Ca2LaY5Te8 (R-3m, #166)
functional: ML-r²SCAN+rVV10
formation energy: -1.68 eV atom⁻¹

Ca2La4Ni3Ir9 (P1, #1)
functional: ML-DFT (r2SCAN)
formation energy: -0.61 eV atom⁻¹

Sr6V11Hg3O37 (P21/c)
functional: ML-r²SCAN+U
formation energy: -2.49 eV atom⁻¹

SmTi12In15Cu8Si2 (I4/mmm, #139)
functional: ML-DFT (r2SCAN)
formation energy: -0.30 eV atom⁻¹